Surrogate-model predictions

ML-estimated HSE06 run on 4H-SiC, complex of N replacing a C atom and a K interstitial finished: binding energy (positive if they attract) (N_C(+1) + K_i(+1) → N_C–K_i(+2)) = -0.48 eV
ML-estimated HSE06 run on monoclinic HfO2, Mo occupying one Hf site next to C on the O sublattice finished: energy gain upon C_O(-1) + Mo_Hf(+1) → C_O–Mo_Hf(0) = 2.63 eV